ML estimates for possibly hypothetical materials (not simulated directly):

ML-DFT-r2SCAN predicts that La₄GaGe₂ [I4̄2d, #122] has a bulk modulus K of 49.4 GPa.
ML-r2SCAN+rVV10 predicts that La₄BiSeS₂ [P2/m, #10] has a bulk modulus K of 71 GPa.
ML-r2SCAN+rVV10 predicts that Si2Ag4Ge2S3F13 [P-1] has a bulk modulus K of 30.9 GPa.
ML-DFT-PBEsol predicts that ScPdSn [F4̄3m, #216] has a bulk modulus K of 104 GPa.
ML-DFT-r2SCAN predicts that YScPdIn [C2, #5] has a bulk modulus K of 79 GPa.
ML-DFT-r2SCAN predicts that Rh7Al [Im-3m] has a bulk modulus K of 260 GPa.
ML-DFT-r2SCAN gives Ni₂RhIr₅ [Amm2, #38] a bulk modulus K of 317 GPa.
ML-DFT-r2SCAN predicts that YNi₂Ag₄Sb₂TePt₂ [Fm3̄m, #225] has a bulk modulus K of 112 GPa.